Estimates for ideal, clean interfaces

Pm-3m HoRh(110) on I-4 Ni3P(101) by surrogate r²SCAN+rVV10 → work of separation 3.19 J/m²